# Output of a DFT surrogate for real and hypothetical materials (not first-principles results)

Sc₂Ga₁₀IrRh (#123) was studied in ML-r2SCAN, where its direction-averaged coefficient of linear thermal expansion (CLTE) at 300 K equals 13.6 ppm/°C.

the Ti₈Zn₃CrTe₂₄(011̄1) surface (#164) was studied in ML-RPBE, where its N adsorption energy (RPBE) equals 0.69 eV.